InAlP (In content 75%)/CdMgS (Cd content 68.75%) heterojunction, (001) orientation, at the in-plane lattice constant of Hg0.125Cd0.875S by ML-HSE06 with spin–orbit coupling (remark: this method failed a lab check) -> ΔE_v (In0.75Al0.25P relative to Cd0.6875Mg0.3125S) 1.10 eV
PoRb2 (Fm-3m, cubic) by ML-r²SCAN+rVV10 -> estimated band gap 1.73 eV